# A fitted model's guesses for possibly hypothetical materials (not calculations)

When non-crystalline 80.2TeO₂-12.6Al₂O₃-7.2In₂O₃ (mol%) is calculated with ML-r2SCAN+rVV10 (remark: a learned potential made the glass), the density is 5.2 g/cm³.